Estimates from a network trained on simulations for real and hypothetical materials.

With ML-r²SCAN, we obtain for a BaSrHfZrO₆(102) slab (P2₁) (from the bulk band edges) an E_vac − E_VBM of 5.62 eV.

With ML-HSE06, we obtain for the (100) surface of Mg4ZrN4 (P-1) (from the bulk band edges) an E_vac − E_VBM of 4.57 eV.

Calculations on a Mg₄MnTe₄Se(110) slab (I4̄) (from the bulk band edges) with ML-HSE06 yield an E_vac − E_VBM of 6.48 eV.

With ML-r²SCAN, we obtain for a Cu₂Sc₂O₅(110) slab (Pna2₁) (from the bulk band edges) an E_vac − E_VBM of 4.78 eV.

With ML-HSE06, we obtain for a RuAsTe(111̄) slab (P2₁) (from the bulk band edges) an E_vac − E_VBM of 5.30 eV.

With ML-HSE06, we obtain for the (001) surface of Mg3Zn3MoO12 (P1) (from the bulk band edges) an E_vac − E_VBM of 7.55 eV.

With ML-r2SCAN+rVV10, we obtain for the (110) surface of BaAl2Te2Se2 (Cccm) (from the bulk band edges) an E_vac − E_VBM of 5.81 eV.

With ML-HSE06, we obtain for the (100) surface of SnO2 (P41212) (from the bulk band edges) an E_vac − E_VBM of 9.15 eV.

With ML-r²SCAN, we obtain for the (100) surface of K2NaCr3CuGe4O15 (P-1) (from the bulk band edges) an E_vac − E_VBM of 4.84 eV.

With ML-HSE06, we obtain for a Hg₃BeTe₄(001) slab (I4̄2m) (from the bulk band edges) an E_vac − E_VBM of 5.10 eV.

Calculations on the (001) surface of AgCu2F5 (P21/m) (from the bulk band edges) with ML-HSE06 yield an E_vac − E_VBM of 7.52 eV.

Calculations on a SiSe₂(121) slab (Ibam) (from the bulk band edges) with ML-HSE06 yield an E_vac − E_VBM of 6.30 eV.